HfLa on amorphous ZrO2 | ML-r²SCAN (remark: a learned potential made the glass) | W_sep (unrelaxed) 3.64 J m-2
AlEu (space group Pm3̄m) | ML-PBEsol | bulk resistivity at room temperature 25.7 μΩ·cm